Machine-learning estimates, not calculations

Compound; Theory; Remark; Work of separation [J/m²]
film of SrMg(110) on SrS₂(001); estimated r²SCAN+rVV10; this method failed a lab check: work of separation; 2.46
film of NbGa₃(001) on Ti₂AlN(0001); estimated r²SCAN+rVV10; -; 4.43
Fd-3m YRh2(111) on C2/m TaSb2(10-1); estimated r²SCAN+rVV10; -; 2.65
film of Lu(101̄0) on NbGa₃(112); estimated r²SCAN+rVV10; -; 3.07
film of bcc W(110) on Ti₅Te₄(100); estimated r²SCAN+rVV10; -; 1.63
film of LaPb₃(110) on LaBi(100); estimated r²SCAN+rVV10; -; 1
film of ThP(100) on TaB(111); estimated r²SCAN+rVV10; -; 2.36
film of Li(100) on Sm₂O₂Te(102); estimated r²SCAN+rVV10; this method failed a lab check: work of separation; 1.17
film of Nb₃Au(100) on Tc(101̄1); estimated r²SCAN+rVV10; -; 4.96
P-421c Pd4S(110) on R-3m TlBiS2(0001); estimated r²SCAN+rVV10; this method failed a lab check: work of separation; 1.51
Fm-3m LaTe(100) on P4/nmm PbClF(001); estimated r²SCAN+rVV10; this method failed a lab check: work of separation; 0.39
Sc(0001) bonded to MoO₂(1̄01) (tugarinovite structure); estimated r²SCAN+rVV10; this method has passed no lab check, and failed one on pairs that react; 3.96
P6322 Ni3N(0001) on Fm-3m ScB12(111); estimated r²SCAN+rVV10; -; 5.53
film of Cu(111) on Ba₄As₂O(101); estimated r²SCAN+rVV10; this method failed a lab check: work of separation; 1.22
film of TiAl(001) on NaCl(100); estimated r²SCAN+rVV10; this method failed a lab check: work of separation; 0.37
Ta(110) bonded to MoO₃(100) (molybdite structure); estimated r²SCAN+rVV10; this method failed a lab check: a work of adhesion's change between two substrates; 3.43
film of V₃Ge(110) on tetragonal BaTiO₃(100); estimated r²SCAN+rVV10; this method failed a lab check: work of separation; 3.3
Na(110) bonded to BaO-terminated BaZrO₃(001) (cubic perovskite structure); estimated r²SCAN+rVV10; this method failed a lab check: a work of adhesion's change between two substrates; 0.42
Sb(0001) on HfC(110) (rock salt structure); estimated r²SCAN+rVV10; this method has passed no lab check, and failed one on pairs that react; 1.89
Pm-3m TiTc(110) on Im-3m V(100); estimated r²SCAN+rVV10; -; 4.57
film of Zr(101̄0) on Ta₅B₆(010); estimated r²SCAN+rVV10; -; 5.2
film of PrCd(110) on ZnGeN₂(100); estimated r²SCAN+rVV10; this method failed a lab check: work of separation; 2.57
Mo(110) bonded to Nb-terminated NbB₂(0001) (aluminium diboride structure); estimated r²SCAN+rVV10; this method has passed no lab check, and failed one on pairs that react; 5.51
Fm-3m LaS(100) on P-3m1 Ti2O(01-11); estimated r²SCAN+rVV10; -; 1.32